# Properties predicted by machine learning for possibly hypothetical materials

When Be₂BaGeS₆ (P1) (at 300 K) is calculated with ML-r²SCAN, the isochoric heat capacity is 1.67 MJ/(m³ K).
When SnTiO₃ (P2₁/m) (at 300 K) is calculated with ML-r²SCAN+rVV10, the isochoric heat capacity is 2.28 MJ/(m³ K).
When SnCrPdO₆ (P4₂nm) (at 300 K) is calculated with ML-r²SCAN, the isochoric heat capacity is 2.81 MJ/(m³ K).
When Cs₂HAsO₄ (Cmc2₁) (at 300 K) is calculated with ML-r²SCAN, the isochoric heat capacity is 1.54 MJ/(m³ K).
When Sr2ScVO6 (Fm-3m) (at 300 K) is calculated with ML-r²SCAN+U, the isochoric heat capacity is 2.75 MJ/(m³ K).
We ran ML-r²SCAN on Ra₂CdMgO₄ (I4̄2m) (at 300 K) and found that its isochoric heat capacity is 2.01 MJ/(m³ K).
When InCdSbS (R3m) (at 300 K) is calculated with ML-r²SCAN+rVV10, the isochoric heat capacity is 1.32 MJ/(m³ K).
When Ba5Au2O8 (I4/mmm) (at 300 K) is calculated with ML-r²SCAN, the isochoric heat capacity is 2.04 MJ/(m³ K).
When AlInMgS₄ (I4̄) (at 300 K) is calculated with ML-r²SCAN, the isochoric heat capacity is 1.52 MJ/(m³ K).
When LaSeCl (Pnma) (at 300 K) is calculated with ML-r²SCAN+rVV10, the isochoric heat capacity is 1.58 MJ/(m³ K).
We ran ML-r²SCAN on RuYNaH₆ (F4̄3m) (at 300 K) and found that its isochoric heat capacity is 2.09 MJ/(m³ K).
We ran ML-r²SCAN+U on RhMnAgF₆ (P312) (at 300 K) and found that its isochoric heat capacity is 2.47 MJ/(m³ K).